Here we consider NaMgP [F-43m], which has an ML-estimated in-plane lattice constant of 4.52 Å.